Estimates for ideal, clean interfaces

{"compound": "P63/mcm Zr5Ge3(0001) on Im-3m Ta(100)", "method": "ML-predicted r2SCAN+rVV10", "interfacial work of separation [J m-2]": 3.47}
{"compound": "Pm-3m RuAl(100) on F-43m NiMnSb(100)", "method": "ML-predicted r2SCAN+rVV10", "interfacial work of separation [J m-2]": 5.31}
{"compound": "Ta5B6(010)/LaAsTe(100)", "method": "ML-predicted r2SCAN+rVV10", "remark": "this method failed a lab check: work of separation", "interfacial work of separation [J m-2]": 1.16}
{"compound": "V(100)/GaS(0001)", "method": "ML-predicted r2SCAN+rVV10", "remark": "this method failed a lab check: work of separation", "interfacial work of separation [J m-2]": 2.6}
{"compound": "Pm-3m Fe4N(100) on Fm-3m CsH(110)", "method": "ML-predicted r2SCAN+rVV10", "remark": "this method failed a lab check: work of separation", "interfacial work of separation [J m-2]": 0.64}
{"compound": "Ti9Se2(010)/V(100)", "method": "ML-predicted r2SCAN+rVV10", "interfacial work of separation [J m-2]": 3.34}
{"compound": "CuSe2(101)/OsAl2(001)", "method": "ML-predicted r2SCAN+rVV10", "remark": "this method failed a lab check: work of separation", "interfacial work of separation [J m-2]": 2.08}
{"compound": "Bi(01-12)/LuNbO4(010)", "method": "ML-predicted r2SCAN+rVV10", "remark": "this method failed a lab check: work of separation", "interfacial work of separation [J m-2]": 0.28}
{"compound": "Fm-3m La(111) on P63mc GaN(0001)A", "method": "ML-predicted r2SCAN+rVV10", "remark": "this method failed a lab check: work of separation", "interfacial work of separation [J m-2]": 3.7}
{"compound": "TaRu(101)/Hf3Ge2(100)", "method": "ML-predicted r2SCAN+rVV10", "interfacial work of separation [J m-2]": 3.73}
{"compound": "NbP(101)/ZnO(10-10)", "method": "ML-predicted r2SCAN+rVV10", "remark": "this method failed a lab check: work of separation", "interfacial work of separation [J m-2]": 1.51}
{"compound": "W2B(101)/ZrW2(110)", "method": "ML-predicted r2SCAN+rVV10", "interfacial work of separation [J m-2]": 6.91}
{"compound": "Li(110)/MoN-terminated MoN(11−20) (δ-MoN type)", "method": "ML-predicted r2SCAN+rVV10", "remark": "this method has passed no lab check, and failed one on pairs that react", "interfacial work of separation [J m-2]": 2.4}
{"compound": "La(001) on NbN(001) (rock salt structure)", "method": "ML-predicted r2SCAN+rVV10", "remark": "this method has passed no lab check, and failed one on pairs that react", "interfacial work of separation [J m-2]": 1.98}
{"compound": "LaPb3(100)/Ti5Si4(001)", "method": "ML-predicted r2SCAN+rVV10", "interfacial work of separation [J m-2]": 2.15}
{"compound": "Fd-3m LaRu2(100) on Pnma Ru2Si(100)", "method": "ML-predicted r2SCAN+rVV10", "interfacial work of separation [J m-2]": 4.53}
{"compound": "Pnma Co2Si(100) on P4132 Nb3Al2C(100)", "method": "ML-predicted r2SCAN+rVV10", "interfacial work of separation [J m-2]": 5.44}
{"compound": "MgPd(100)/CaO(100)", "method": "ML-predicted r2SCAN+rVV10", "remark": "this method failed a lab check: work of separation", "interfacial work of separation [J m-2]": 0.92}
{"compound": "LaPb3(110)/Pr2O2Te(101)", "method": "ML-predicted r2SCAN+rVV10", "remark": "this method failed a lab check: work of separation", "interfacial work of separation [J m-2]": 0.87}
{"compound": "TiTc(111)/BaAgP(0001)", "method": "ML-predicted r2SCAN+rVV10", "remark": "this method failed a lab check: work of separation", "interfacial work of separation [J m-2]": 1.84}
{"compound": "I4/m Hf5Te4(110) on Fm-3m Na2S(110)", "method": "ML-predicted r2SCAN+rVV10", "remark": "this method failed a lab check: work of separation", "interfacial work of separation [J m-2]": 0.56}
{"compound": "AuZn(110)/CaSnF6(01-12)", "method": "ML-predicted r2SCAN+rVV10", "remark": "this method failed a lab check: work of separation", "interfacial work of separation [J m-2]": 0.46}
{"compound": "WO3(001)/NaF(100)", "method": "ML-predicted r2SCAN+rVV10", "interfacial work of separation [J m-2]": 0.17}
{"compound": "Cs2PtC2(11-20)/SrGd2O4(001)", "method": "ML-predicted r2SCAN+rVV10", "interfacial work of separation [J m-2]": 1.11}